Surrogate-model predictions

Q: What does estimated r2SCAN+rVV10 give for cubic Nb$_3$Al$_2$C(110) on cubic SrHg(110)?
A: The interfacial work of separation is 2.05 J m⁻².

Task: estimate the estimated r2SCAN+rVV10 result for hexagonal NbN(10$\bar{1}$0) on palmierite-type Ba$_3$V$_2$O$_8$(0001) (remark: this method failed a lab check: work of separation).
Answer: interfacial work of separation 0.48 J m⁻²

Q: What does estimated r2SCAN+rVV10 give for P6/mmm YGa2(0001) on P-3m1 MgI2(0001) (remark: this method failed a lab check: work of separation)?
A: The interfacial work of separation is 0.5 J m⁻².

Q: What does estimated r2SCAN+rVV10 give for cubic Mo$_3$Si(100) on cubic ZrN(100)?
A: The interfacial work of separation is 2.67 J m⁻².

Q: What does estimated r2SCAN+rVV10 give for Fm-3m Au(110) on P63/mmc MnTe(0001) (remark: this method failed a lab check: work of separation)?
A: The interfacial work of separation is 1.29 J m⁻².

Q: What does estimated r2SCAN+rVV10 give for MgCu2-type YPt$_2$(100) on cubic AuZn(110)?
A: The interfacial work of separation is 2.9 J m⁻².

Q: What does estimated r2SCAN+rVV10 give for P-62m Pd2Ge(11-21) on F-43m GaN(110) (remark: this method failed a lab check: work of separation)?
A: The interfacial work of separation is 1.92 J m⁻².

Task: estimate the estimated r2SCAN+rVV10 result for Fm-3m Co2MnSi(110) on Pm-3m RbCaF3(110) (remark: this method failed a lab check: work of separation).
Answer: interfacial work of separation 0.61 J m⁻²

Task: estimate the estimated r2SCAN+rVV10 result for monoclinic Ni$_5$Ge$_3$(110) on orthorhombic NiGe(101).
Answer: interfacial work of separation 2.81 J m⁻²

Task: estimate the estimated r2SCAN+rVV10 result for tetragonal CoGa$_3$(100) on tetragonal BaTiO$_3$(100) (remark: this method failed a lab check: work of separation).
Answer: interfacial work of separation 1.65 J m⁻²

Task: estimate the estimated r2SCAN+rVV10 result for face-centered cubic Al(100) on face-centered cubic Au(111).
Answer: interfacial work of separation 2.72 J m⁻²

Task: estimate the estimated r2SCAN+rVV10 result for orthorhombic BaPd(010) on TaN(10$\bar{1}$0) [P$\bar{6}$m2].
Answer: interfacial work of separation 1.54 J m⁻²